Estimates, from a fitted model

SrCo2; ML-estimated volume per atom; 18.0 Å³/atom

Take the ML-estimated atomic volume of Rb4CoSbC8N8Cl3 to be 21.1 Å³/atom.

We take the ML-estimated volume per atom of Ag6AsS5Cl to be 22 Å³.

Nominal ML-estimated atomic volume of Rb3NbI8O24: 16.74 Å³

Likewise, Sr2Cr2O6F possesses an ML-estimated atomic volume of 14.1 Å³.

The ML-estimated volume per atom of Cd2K4O10Si3 takes the value 13.96 Å³.